Learned estimates of DFT results for possibly hypothetical materials (not simulated directly).

formula	symmetry	method	refractive index at 589 nm for light polarized along c
Sr6AlCo2Ge3N11	P63/m	ML-r2SCAN shifted to the HSE06 gap	2.6
Ca2AlAsS5	Cmc21	ML-r2SCAN shifted to the HSE06 gap	2.8
YRuH5	Cmcm	ML-r2SCAN shifted to the HSE06 gap	3.2
C6H5AgN2S	P212121	ML-r2SCAN+rVV10 shifted to the HSE06 gap	1.9
LaMnSiO5	C2/c	ML-r2SCAN shifted to the HSE06 gap	2.0
Sc2MgRhO6	R3	ML-r2SCAN shifted to the HSE06 gap	2.1
Ca2GeTe4	Ama2	ML-r2SCAN+rVV10 shifted to the HSE06 gap	3.5
RbAsN2	C2/c	ML-r2SCAN shifted to the HSE06 gap	1.9
Ca2H3I	P-3m1	ML-r2SCAN shifted to the HSE06 gap	2.2
SrMgFe2O5	Pna21	ML-r2SCAN+U shifted to the HSE06 gap	2.0
RbAuI2Br	I4/mmm	ML-r2SCAN+rVV10 shifted to the HSE06 gap	1.9
K3IO5	P4/nmm	ML-r2SCAN shifted to the HSE06 gap	1.7
Cd2AlAsS5	Cmc21	ML-r2SCAN shifted to the HSE06 gap	2.9
LiBO2 (lithium metaborate)	R-3m	ML-r2SCAN shifted to the HSE06 gap	1.6
PdPoF6	R-3	ML-r2SCAN shifted to the HSE06 gap	1.8
Cs2CuSe2	Immm	ML-r2SCAN+rVV10 shifted to the HSE06 gap	2.1
YFI2	R3m	ML-r2SCAN+rVV10 shifted to the HSE06 gap	2.1
MgSeO4	Cmcm	ML-r2SCAN shifted to the HSE06 gap	1.7
Cs2ReBr5F	I4mm	ML-r2SCAN+rVV10 shifted to the HSE06 gap	1.9
Ba3GaAs3	Pnma	ML-r2SCAN+rVV10 shifted to the HSE06 gap	3.6
C14H10Cl2N4	C2/c	ML-r2SCAN+rVV10 shifted to the HSE06 gap	2.0
BaPuSO3	P-3m1	ML-r2SCAN shifted to the HSE06 gap	2.6
Rb3Sc3ZrO8	R-3m	ML-r2SCAN+rVV10 shifted to the HSE06 gap	1.8
PbZnPF	P4/nmm	ML-r2SCAN shifted to the HSE06 gap	3.4